Approximate values from a learned model for real and hypothetical materials (not simulated directly).

We ran ML-r²SCAN on monoclinic SrSnSb2O6 in Cc, #9 and found that its estimated band-gap energy is 2.89 eV.
We ran ML-r2SCAN+rVV10 on orthorhombic Sr2BeGaSe5 in Cmc21, #36 and found that its estimated band-gap energy is 0.00 eV.
When tetragonal VGaRh6 in P4/mmm, #123 is calculated with ML-r²SCAN, the estimated band-gap energy is 0.00 eV.
We ran ML-vdW-DF-cx on ZnGeSiO5 in Pc and found that its estimated band-gap energy is 2.84 eV.
We ran ML-r²SCAN on rhombohedral Ca3Pt8Ag in R3m, #160 and found that its estimated band-gap energy is 0.00 eV.
We ran ML-r²SCAN on cubic La3AgO5 in I4132, #214 and found that its estimated band-gap energy is 2.64 eV.
We ran ML-r2SCAN+rVV10 on monoclinic CsHf6Ta3Te2Se8S3 in Cm, #8 and found that its estimated band-gap energy is 0.00 eV.
When Ba3CaPr2SiAu2 in I-4m2 is calculated with ML-r²SCAN (remark: 4f levels left out), the estimated band-gap energy is 0.00 eV.